| crystal | symmetry | case | method | ionization energy [eV] |
|---|---|---|---|---|
| ZnGa2SnN4(11-1) slab | Pc, #7 | from the bulk band edges | ML-HSE06 | 6.2 |
| La3Ga3Sb2Se2S4(11-2) slab | Cm, #8 | from the bulk band edges | ML-r2SCAN+rVV10 | 4.6 |
| Ba2CaO2I2 | I4/mmm | (102) surface, from the bulk band edges | ML-HSE06 | 5.1 |
| MgB4O7 | Ama2 | (100) surface, from the bulk band edges | ML-r2SCAN | 9.0 |
| MgSe (magnesium selenide) | P63mc, #186 | (11-20) surface plane, from the bulk band edges | ML-r2SCAN+rVV10 | 6.6 |
| AgScS2(01-14) slab | P-3m1, #164 | from the bulk band edges | ML-r2SCAN | 5.6 |
| ordered W0.6Mo0.4O3(11-20) slab | R3c, #161 | from the bulk band edges | ML-r2SCAN | 9.3 |
| MgSc2GeN4(102) slab | I-42m, #121 | from the bulk band edges | ML-r2SCAN | 4.7 |
| Ce2Y2O7(101) slab | P-1, #2 | from the bulk band edges | ML-HSE06 | 7.0 |
| AcLa2Se2SF3(122) slab | P-1, #2 | from the bulk band edges | ML-r2SCAN | 5.3 |
| Cs2Zn4V4O15 | C2/c | (010) surface, from the bulk band edges | ML-HSE06 | 7.6 |
| CaMgZnAsP(103) slab | P21, #4 | from the bulk band edges | ML-r2SCAN+rVV10 | 4.0 |